Estimates for ideal, clean interfaces

Q: What does surrogate r2SCAN+rVV10 give for the Zr(0001) [P6_3/mmc]/HfIr3(111) [Pm-3m] interface?
A: The work of separation is 5.28 J/m².